Every entry in this file is a machine-learned estimate of what the listed functional would return, not a calculated or measured result. Some random noise has been added.

For the Mo-on-La substitution paired with a vacant La site at nearest-neighbour distance in hexagonal La2O3, the neutral-pair binding energy (positive when the pair is more stable than its separate neutral parts) expected from ML-estimated HSE06 is 1.44 eV.
Turning to LaAlO3 with substitutional P on the La site sitting right next to a single Si atom replacing O (remark: all defects neutral), the ML-estimated HSE06 binding energy amounts to 5.95 eV.
The ML-estimated HSE06 data give the complex binding energy (sum of the two neutral formation energies minus that of the neutral pair) for one Au atom in an interstitial position and H at a site normally held by P side by side in zinc-blende GaP as about 2.9 eV.
In the case of monolayer WSe2 with one Si atom in place of a host W atom sitting right next to a single Mn adatom (remark: all defects neutral), the binding energy from ML-estimated HSE06 is 4.4 eV.
What does ML-estimated HSE06 give for the defect-pair binding energy (all species neutral, positive for attraction) of the Cl interstitial directly beside substitutional Cd on the Al site in Al2O3 (C2/m)? about 2.2 eV.
For reference, the ML-estimated HSE06 binding energy for an extra C atom between lattice sites and one Sb atom in place of a host Ce atom on neighbouring sites in fluorite CeO2 (remark: all defects neutral) is 4.0 eV.
Turning to interstitial Pt immediately neighbouring the Ni_B substitutional defect in bulk hexagonal BN (remark: all defects neutral), the ML-estimated HSE06 defect-defect binding energy amounts to 1.65 eV.
Estimated defect-defect binding energy for Ba on the Ti sublattice with Ga occupying one Ti site as its nearest neighbour in TiO2 (I41/amd) (remark: all defects neutral) (ML-estimated HSE06): -0.15 eV.
Entry for Sb at a site normally held by O directly beside the N_O substitutional defect in bixbyite In2O3 (remark: all defects neutral): ML-estimated HSE06 defect-defect binding energy = about 1.3 eV.
For reference, the ML-estimated HSE06 neutral-pair binding energy (positive when the pair is more stable than its separate neutral parts) for rhombohedral LaAlO3 with the Ti_Al substitutional defect sitting right next to substitutional Cl on the O site is 0.52 eV.
System: Ni at a site normally held by B and C occupying one N site side by side in BN (F-43m); functional: ML-estimated HSE06; neutral-pair binding energy (positive when the pair is more stable than its separate neutral parts): about 1.6 eV.
For the Sr-on-B substitution and the F_i defect in adjacent positions in the BN (P63/mmc) lattice, the ML-estimated HSE06 pair stabilization energy (energy saved by combining two neutral defects into a neutral complex) is 2.34 eV.
With ML-estimated HSE06, the neutral-state binding energy for a single Zn interstitial and the W_B substitutional defect in adjacent positions in the BN (F-43m) lattice is 0.7 eV.
Result for the Bi_In substitutional defect next to Cu substituting for In in bixbyite In2O3, ML-estimated HSE06 level, association energy (energy released on pairing, with all species neutral): 1.8 eV.
For interstitial Fe adjacent to the Ni interstitial in Y2O3 (Ia-3), we find the ML-estimated HSE06 pairing energy (isolated neutral defects minus neutral pair, positive if bound) to be 1.45 eV.
